## Ba2SiS4O14 in R3m
ML-r2SCAN results
remark: without LO-TO splitting
highest-frequency Γ mode without LO–TO splitting: 1254 cm⁻¹

## C7H6N4O2 in P21/c
ML-r2SCAN+rVV10 results
remark: without LO-TO splitting
highest-frequency Γ mode without LO–TO splitting: 3296 cm⁻¹

## Gd3Al3TlB6SbO21 in P-1
ML-PBE0 results
remark: without LO-TO splitting
highest-frequency Γ mode without LO–TO splitting: 1421 cm⁻¹

## CeNiO8V2 in No. 164
ML-r2SCAN+U results
remark: without LO-TO splitting
highest-frequency Γ mode without LO–TO splitting: 932 cm⁻¹

## CH4KN3 in No. 62
ML-r2SCAN+rVV10 results
remark: without LO-TO splitting
highest-frequency Γ mode without LO–TO splitting: 3514 cm⁻¹

## BiGa2CrO6 in C2/c
ML-r2SCAN+U results
remark: without LO-TO splitting
highest-frequency Γ mode without LO–TO splitting: 745 cm⁻¹

## Sr5Ru2O9I2 in P63/mmc
ML-r2SCAN results
remark: without LO-TO splitting
highest-frequency Γ mode without LO–TO splitting: 786 cm⁻¹

## Br6Cs2Mn in No. 225
ML-r2SCAN+U+rVV10 results
remark: without LO-TO splitting
highest-frequency Γ mode without LO–TO splitting: 243 cm⁻¹

## BaMnSe2 in No. 115
ML-r2SCAN+rVV10 results
remark: without LO-TO splitting
highest-frequency Γ mode without LO–TO splitting: 226 cm⁻¹

## BaCaNb2O7 in No. 71
ML-r2SCAN results
remark: without LO-TO splitting
highest-frequency Γ mode without LO–TO splitting: 868 cm⁻¹

## C16H16O5S in P-1
ML-r2SCAN+U results
remark: without LO-TO splitting
highest-frequency Γ mode without LO–TO splitting: 3187 cm⁻¹

## Ag2CdF6Zn in No. 14
ML-r2SCAN results
remark: without LO-TO splitting
highest-frequency Γ mode without LO–TO splitting: 461 cm⁻¹

## MnMoO6Ta in No. 102
ML-r2SCAN+U results
remark: without LO-TO splitting
highest-frequency Γ mode without LO–TO splitting: 850 cm⁻¹

## CoNi in No. 129
ML-r2SCAN results
remark: without LO-TO splitting
highest-frequency Γ mode without LO–TO splitting: 283 cm⁻¹

## KMoO8P2 in No. 14
ML-r2SCAN+U results
remark: without LO-TO splitting
highest-frequency Γ mode without LO–TO splitting: 1256 cm⁻¹

## CuRh2S4 in No. 227
ML-r2SCAN results
remark: without LO-TO splitting
highest-frequency Γ mode without LO–TO splitting: 382 cm⁻¹